a Sc2Sb contact to O-terminated diamond(100) was studied in ML-r²SCAN with HSE06 band edges (remark: this method failed a lab check), where its barrier height ΦBn equals 3.10 eV.
Within ML-r²SCAN with HSE06 band edges, a titanium diboride contact to SiGe(110) (remark: this method failed a lab check) is found to have a barrier height ΦBn of 0.63 eV.
Within ML-r²SCAN with HSE06 band edges, a strontium monogermanide contact to InGaP2(001) (remark: this method failed a lab check) is found to have a barrier height ΦBn of 0.61 eV.
Within ML-r²SCAN with HSE06 band edges, a nickel monophosphide contact to SiGe(100) (remark: this method failed a lab check) is found to have a barrier height ΦBn of 0.72 eV.